Surrogate-model predictions

ML-estimated r2SCAN+rVV10 run on Fm-3m SrCl2(110) on Pm-3m Ca3SnO(110) finished: work of separation = 0.91 J/m²
ML-estimated r2SCAN+rVV10 run on Nb2C(100)/Rh(100) interface finished: work of separation = 4.47 J/m²
ML-estimated r2SCAN+rVV10 run on Ni3Sn4(100)/tetragonal YSi2(103) interface finished: work of separation = 2.38 J/m²
ML-estimated r2SCAN+rVV10 run on MnAs(10-10)/V3Sb(100) interface finished: work of separation = 2.73 J/m²
ML-estimated r2SCAN+rVV10 run on Rh(111)/RbTbS2(10-11) interface (remark: this method failed a lab check: work of separation) finished: work of separation = 1.22 J/m²
ML-estimated r2SCAN+rVV10 run on Ba2CaWO6(101)/MgAl2O4(111) interface finished: work of separation = 3.54 J/m²
ML-estimated r2SCAN+rVV10 run on PrMg2(110)/LaYO3(100) interface (remark: this method failed a lab check: work of separation) finished: work of separation = 1.59 J/m²
ML-estimated r2SCAN+rVV10 run on Zn(0001)/Ni2Ge(100) interface finished: work of separation = 2.29 J/m²